Rough figures, taken from calculations and perturbed at random

monoclinic HfO2, pair made of a Ti-on-Hf substitution and an In-on-Hf substitution
functional: approximate HSE06 hybrid DFT
transition level above valence band (-1/-2): 4.52 eV